Estimates, from a fitted model

Columns: ML-estimated thermal conductivity [W/mK]; ML-estimated formation enthalpy per atom [eV atom⁻¹]
LiTb<sub>0.1</sub>Y<sub>0.9</sub>Br<sub>4</sub>O<sub>12</sub>, 1.29 -0.69
LiTaGeS5, 1.68 -0.92
Tl<sub>3</sub>SbSe<sub>3</sub>, 0.318 -0.35
Cr<sub>2</sub>Te<sub>4</sub>Zr, 1.21 -0.66
SrGeLu<sub>2</sub>O<sub>6</sub>, 2.65 -3.27
Zr0.2Ti0.8As2, 3.90 -0.76
Ag<sub>5</sub>Na<sub>3</sub>Te<sub>3</sub>S, 0.309 -0.51
Y0.25Sr0.75Pd3S4, 1.79 -0.91
Imm2 SiAg<sub>2</sub>S<sub>3</sub>, 0.276 -0.49
Sn<sub>0.5</sub>Pt<sub>0.5</sub>O<sub>2</sub>, 28.6 -1.28
CdSi<sub>0.98</sub>Sn<sub>0.02</sub>P<sub>2</sub>, 11.3 -0.28
Co2(SO4)3, 3.92 -1.42
ZrK<sub>2</sub>TeO<sub>6</sub>, 6.4 -2.36
CdEu<sub>2</sub>Te<sub>3</sub>, 0.95 -1.44
GeH<sub>4</sub>N<sub>2</sub>F<sub>2</sub>, 2.95 -1.02
Sc<sub>0.5</sub>Al<sub>0.5</sub>N, 14.5 -1.83
Rb<sub>3</sub>N<sub>4</sub>H<sub>12</sub>F<sub>3</sub>, 1.40 -0.97
Pm-3n PrPd3Se4, 5.1 -0.90
As<sub>2</sub>MgSn, 5.6 -0.37
Lu0.25Y0.75KF4, 2.73 -4.02
Yb0.02MgTi0.02Si0.98N2O0.03, 17.4 -1.41
BiRhK, 10.1 -0.29
LiGdF4, 4.30 -4.03
TaCoSe<sub>3</sub>, 2.37 -0.68
Zr<sub>0.94</sub>Hf<sub>0.06</sub>C, 29.8 -1.07
P<sub>4</sub>CoO<sub>8</sub>, 3.55 -2.03
RhFeSr<sub>3</sub>O<sub>6</sub>, 2.19 -2.40
AlIO, 4.02 -2.20
F-43m Zr<sub>0.28</sub>Ti<sub>0.84</sub>Ir<sub>0.98</sub>In<sub>0.9</sub>, 4.17 -0.64
C2/c KYTe<sub>2</sub>O<sub>8</sub>, 2.91 -1.95
In<sub>5</sub>Sm<sub>3</sub>O<sub>12</sub>, 5.9 -2.65
P6<sub>3</sub>/mmc Nb<sub>2</sub>In<sub>0.86</sub>S<sub>0.14</sub>C, 17.7 -0.53